ML-r2SCAN+rVV10 with HSE06 band edges gives the Pb(111)–rhombohedral trifluoride-structured AlF3(10−10) interface an n-type Schottky barrier height of 1.60 eV. ML-r2SCAN+rVV10 with HSE06 band edges gives the K(110)–rutile-structured MgF2(101) interface an n-type Schottky barrier height of 1.30 eV. ML-r2SCAN+rVV10 with HSE06 band edges gives the AgMg(110)–fluorite-structured BaF2(110) interface an n-type Schottky barrier height of 2.28 eV. ML-r2SCAN+rVV10 with HSE06 band edges gives the Ag(111)–rock salt-structured BaO(110) interface an n-type Schottky barrier height of 1.29 eV. ML-r2SCAN+rVV10 with HSE06 band edges predicts that the Pb(111)–orthorhombic perovskite-structured LaInO3(010) interface has an n-type Schottky barrier height of 1.61 eV. ML-r2SCAN+rVV10 with HSE06 band edges predicts that the CoAl(110)–orthorhombic perovskite-structured NaTaO3(120) interface has an n-type Schottky barrier height of 0.17 eV. ML-r2SCAN+rVV10 with HSE06 band edges gives the TiN(001)–orthorhombic perovskite-structured YAlO3(100) interface an n-type Schottky barrier height of 2.50 eV. ML-r2SCAN+rVV10 with HSE06 band edges gives the Pd(111)–Al2O3(01−12) (corundum type) interface an n-type Schottky barrier height of 4.69 eV. ML-r2SCAN+rVV10 with HSE06 band edges predicts that CuAu(101) on ZrSiO4(100) (zircon structure) has an n-type Schottky barrier height of 2.21 eV. ML-r2SCAN+rVV10 with HSE06 band edges gives the Ir(111)–pseudobrookite-structured Ta3N5(110) interface an n-type Schottky barrier height of 0.78 eV. ML-r2SCAN+rVV10 with HSE06 band edges gives the CuPd(110)–ZrO2-terminated cubic perovskite-structured BaZrO3(001) interface an n-type Schottky barrier height of 2.08 eV. ML-r2SCAN+rVV10 with HSE06 band edges predicts that the Os(0001)–β-YF3-structured YF3(010) interface has an n-type Schottky barrier height of 4.05 eV.